Q: What does ML-r²SCAN+rVV10 give for Rb2LiLuSb2 in No. 85?
A: The mean electron effective mass is 1.22 electron masses.

Q: What does ML-r²SCAN with HSE06 band edges give for a vacant chlorine site (Va(Cl)) in Cl6Ge2O7 in No. 14 (remark: further charges may be stable)?
A: The transition level above valence band (0/-1) is 2.50 eV.

Task: estimate the ML-DFT-r2SCAN result for La2YRh2 in No. 65.
Answer: bulk modulus 62 GPa

Q: What does ML-DFT-r2SCAN give for Ti8Mn6Fe6Si27Ir3Au2 in No. 225?
A: The shear modulus is 104 GPa.

Task: estimate the ML-DFT-r2SCAN result for MgCu5Cr4 in P4/mmm (remark: without LO-TO splitting).
Answer: highest zone-center phonon frequency 291 cm⁻¹

Task: estimate the ML-r²SCAN+rVV10 with HSE06 band edges result for P21/c Ba3As14(010) on P42/nmc HfO2(100).
Answer: valence offset (film less substrate) 2.83 eV

Q: What does ML-r²SCAN with HSE06 band edges give for an oxygen self-interstitial (O(i)) in WSO6 in No. 38 (remark: further charges may be stable)?
A: The transition level above valence band (+1/0) is 1.63 eV.

Q: What does ML-r²SCAN+U give for Cu9Mn4O18Cl2 in No. 2?
A: The formation energy is -1.04 eV per atom.

Q: What does ML-DFT-r2SCAN give for a-Ge0.49As0.05Te0.22S0.24 (remark: a learned potential made the glass)?
A: The static dielectric constant is 24.1.

Task: estimate the ML-HSE06, on the structure from r²SCANh result for Mg2CdN6O12 in No. 15.
Answer: electronic permittivity in HSE06 2.59

Q: What does ML-r²SCAN+rVV10 with HSE06 band edges give for an oxygen substitutional on arsenic (O(As)) in InBAs2 in No. 122 (in the growth that favours it most) (remark: further charges may be stable)?
A: The formation energy with Fermi level in mid gap is 3.04 eV.

Task: estimate the ML-r²SCAN+rVV10 with HSE06 band edges result for a film of Pnna GeAsSe(001) on I-42d CuInS2(110).
Answer: valence offset (film less substrate) -0.66 eV